# Output of a DFT surrogate for real and hypothetical materials (not simulated directly)

* interface of Zn0.4375Mg0.5625Se with In0.4375Al0.5625As0.75Sb0.25 on a (001) In0.25Ga0.75As substrate: ML-HSE06+SOC (remark: this method failed a lab check) conduction band offset Ec(second layer) − Ec(first layer) 0.0 eV